Surrogate-model predictions for materials that may not exist (not simulated directly):

When BSmSc2O6 (Pmc21) is calculated with ML-r²SCAN, the bulk modulus is 178 GPa. We ran ML-r²SCAN+U on CoTiO4 (I41md) and found that its bulk modulus is 237 GPa. We ran ML-r²SCAN on Sn3MnTe2 (Pnma) and found that its bulk modulus is 30.8 GPa. When Mg3Zn14In3Ga4 (R-3m) is calculated with ML-r²SCAN, the bulk modulus is 67 GPa. When Sr2Au7Ga2 (C2/m) is calculated with ML-r²SCAN, the bulk modulus is 80 GPa. We ran ML-r²SCAN on SmO2 (C2/m) and found that its bulk modulus is 151 GPa. When K2Cr3As3 (Pcca) is calculated with ML-r²SCAN, the bulk modulus is 31.5 GPa. When MgIn14TcO24 (P-1) is calculated with ML-r²SCAN, the bulk modulus is 167 GPa.